Machine-learning estimates, not calculations

ML-predicted r2SCAN+rVV10 gives Fm-3m TiN(100) on Immm Rb2PtS2(011) (remark: this method failed a lab check: work of separation) an interfacial work of separation of 0.48 J/m2.
ML-predicted r2SCAN+rVV10 predicts that R32 Ni3Se2(01-12) on F-43m NiMnSb(111) has an interfacial work of separation of 2.38 J/m2.
ML-predicted r2SCAN+rVV10 gives I4₁/amd YSi₂ (101) on top of Pm3̄m SrTiO₃ (100) (remark: this method failed a lab check: work of separation) an interfacial work of separation of 2 J/m2.
ML-predicted r2SCAN+rVV10 gives P4̄2₁c Pd₄Se (110) on top of P6₃/mmc PdTe (0001) an interfacial work of separation of 2.59 J/m2.
ML-predicted r2SCAN+rVV10 gives P63/mmc Ru2B3(10-10) on Fm-3m Co(111) an interfacial work of separation of 4.62 J/m2.
ML-predicted r2SCAN+rVV10 predicts that Fm3̄m Au (100) on top of Fm3̄m PtIn₂ (111) has an interfacial work of separation of 1.97 J/m2.
ML-predicted r2SCAN+rVV10 gives Pm3̄m TmAu (100) on top of I4/mmm Y₂BiO₂ (101) an interfacial work of separation of 2.07 J/m2.
ML-predicted r2SCAN+rVV10 gives Pnnm CuSe₂ (010) on top of P4/mmm TiAl (110) an interfacial work of separation of 2.66 J/m2.
ML-predicted r2SCAN+rVV10 gives Pm3̄m TbZn (110) on top of Fm3̄m InTe (110) an interfacial work of separation of 1.79 J/m2.
ML-predicted r2SCAN+rVV10 predicts that Fddd Sc₂Se₃ (001) on top of F4̄3m InAs (110) has an interfacial work of separation of 0.47 J/m2.
ML-predicted r2SCAN+rVV10 predicts that Fe(110) on Si-ended CoSi(111) (FeSi structure) (remark: this method has passed no lab check, and failed one on pairs that react) has an interfacial work of separation of 3.66 J/m2.
ML-predicted r2SCAN+rVV10 predicts that Pnma Nb₂C (100) on top of P6/mmm AlB₂ (101̄2) has an interfacial work of separation of 3.66 J/m2.
ML-predicted r2SCAN+rVV10 predicts that Fm3̄m NaBr (100) on top of I4̄ ZnIn₂Se₄ (100) has an interfacial work of separation of 0.17 J/m2.
ML-predicted r2SCAN+rVV10 gives Ag (001) deposited on Mg-terminated KMgF₃ (001) (remark: this method failed a lab check: a work of adhesion's change between two substrates) an interfacial work of separation of 0.47 J/m2.
ML-predicted r2SCAN+rVV10 gives P63/mmc Zr(10-11) on Pnnm FeAs2(010) (remark: this method failed a lab check: work of separation) an interfacial work of separation of 3.46 J/m2.
ML-predicted r2SCAN+rVV10 predicts that P2₁/m TaSe₃ (001) on top of Pa3̄ MgTe₂ (110) (remark: this method failed a lab check: work of separation) has an interfacial work of separation of 0.39 J/m2.
ML-predicted r2SCAN+rVV10 predicts that Im3̄m Cr (111) on top of C2/c Bi₂Se₃O₁₀ (100) (remark: this method failed a lab check: work of separation) has an interfacial work of separation of 4.25 J/m2.
ML-predicted r2SCAN+rVV10 predicts that I4/mcm Ni₂B (101) on top of I4̄2d ZnSnAs₂ (110) (remark: this method failed a lab check: work of separation) has an interfacial work of separation of 2.49 J/m2.
ML-predicted r2SCAN+rVV10 predicts that P63/mmc Mg(10-10) on C2/c ZnSiO3(100) (remark: this method failed a lab check: work of separation) has an interfacial work of separation of 2.31 J/m2.
ML-predicted r2SCAN+rVV10 gives P3̄m1 PtSe₂ (0001) on top of P3̄m1 MgCl₂ (0001) (remark: this method failed a lab check: work of separation) an interfacial work of separation of 0.26 J/m2.
ML-predicted r2SCAN+rVV10 gives Fd3̄m ZrW₂ (111) on top of P4₂/mnm RuO₂ (101) an interfacial work of separation of 5.5 J/m2.
ML-predicted r2SCAN+rVV10 predicts that Pm3̄m ZrRh₃ (110) on top of Pm3̄m Cu₃Au (100) has an interfacial work of separation of 3.63 J/m2.
ML-predicted r2SCAN+rVV10 predicts that F4̄3m CdS (100) on top of R3̄m CuRhO₂ (101̄1) has an interfacial work of separation of 1.61 J/m2.
ML-predicted r2SCAN+rVV10 predicts that Pm3̄m ThTe (110) on top of Im3̄m Nb (110) has an interfacial work of separation of 2.61 J/m2.